Rough figures, taken from calculations and perturbed at random

[approximate HSE06] 4H-SiC, Sc_Si substitutional defect next to the B-on-Si substitution: transition level above valence band (-1/-2) = 1.79 eV